Surrogate-model predictions

Crystal & Space group & Method & Remark & Highest-frequency Γ mode without LO–TO splitting [cm-1] \\
\hline
AcAlO$_{3}$ & Pm-3m & ML-r²SCAN & without LO-TO splitting & 593 \\
AgCoInF$_{6}$ & P-31c & ML-r²SCAN+U & without LO-TO splitting & 485 \\
Ta8Mn6Zn9Bi4O48 & P63/mmc & ML-r²SCAN+U+rVV10 & without LO-TO splitting & 885 \\
Cs$_{3}$Ta(O$_{2}$)$_{4}$ & I-42m & ML-r²SCAN & without LO-TO splitting & 933 \\
GeMoO4 & P21212 & ML-PBEsol+U & without LO-TO splitting & 803 \\
orthorhombic LiGaS$_{2}$ & - & ML-r²SCAN & without LO-TO splitting & 410 \\
Na$_{4}$LiBi$_{3}$O$_{8}$ & R-3m & ML-r²SCAN+rVV10 & without LO-TO splitting & 488 \\
Ca$_{3}$Hf$_{2}$O$_{7}$ & Cmc2$_{1}$ & ML-r²SCANh & without LO-TO splitting & 775 \\
PbMnSnF$_{6}$ & P3 & ML-r²SCAN+U & without LO-TO splitting & 427 \\
CaB9P7O32 & Cmc21 & ML-PBE0 & without LO-TO splitting & 1468 \\
Cr2O3 & R-3 & ML-r²SCAN & without LO-TO splitting & 681 \\
Rb$_{2}$CaTlInF$_{8}$ & Pmma & ML-r²SCAN & without LO-TO splitting & 500 \\
Mg$_{3}$SbP & Ibca & ML-r²SCAN+rVV10 & without LO-TO splitting & 370 \\
BaFeO$_{2}$ & P-42$_{1}$m & ML-r²SCAN & without LO-TO splitting & 594 \\
Ca$_{14}$VSi$_{7}$Sb & P-6m2 & ML-r²SCAN+rVV10 & without LO-TO splitting & 325 \\
KMg$_{2}$ReN$_{4}$ & Pmn2$_{1}$ & ML-r²SCAN & without LO-TO splitting & 978 \\
Mg$_{3}$Zn$_{2}$SeO$_{4}$ & P6$_{3}$mc & ML-r²SCAN & without LO-TO splitting & 625 \\
SrNbSi$_{2}$O$_{7}$ & R3 & ML-r²SCAN & without LO-TO splitting & 1046 \\
LuGaO$_{3}$ & C2/c & ML-r²SCAN & without LO-TO splitting & 765 \\
Sb$_{2}$Cr$_{3}$F$_{8}$ & P2$_{1}$2$_{1}$2$_{1}$ & ML-r²SCAN+U+rVV10 & without LO-TO splitting & 528 \\
Sr$_{7}$YRh$_{2}$O$_{12}$ & I4$_{1}$/amd & ML-r²SCAN & without LO-TO splitting & 641 \\
GaTi$_{3}$O$_{8}$ & Immm & ML-r²SCAN & without LO-TO splitting & 776 \\
Sr$_{6}$InRu$_{2}$O$_{12}$ & C2/m & ML-r²SCAN & without LO-TO splitting & 765 \\
La$_{2}$Mn$_{2}$O$_{3}$S$_{2}$ & I4/mmm & ML-r²SCAN & without LO-TO splitting & 493 \\